Machine-learning estimates, not calculations

Task: estimate the estimated DFT-HSE06 result for N on O's site next to Se on O's site in monoclinic HfO2 (P21/c).
Answer: E_bind ((N_O–Se_O)⁺³ formed from N_O⁺¹ + Se_O⁺², positive = bound) 2.03 eV

Task: estimate the surrogate DFT-r2SCAN result for N migration by the interstitial mechanism in Al2O3 (R-3c) (corundum, charge +1).
Answer: migration barrier 2.7 eV